Estimated by a model fitted to DFT

{"compound": "HfO₂", "space_group": "Pca2₁, #29", "system": "C-on-O substitution neighboring a Na-on-Hf substitution", "method": "ML-predicted HSE06", "remark": "shallow levels aren't counted", "transition level below conduction band (-1/-2) [eV]": 2.31}